| compound | space group | case | method | migration barrier [eV] |
|---|---|---|---|---|
| InSbSe3 | Pnma, #62 | In_i diffusion, ion charge: 3, path: the easiest | ML-HSE06 on a learned potential's paths | 0.5 |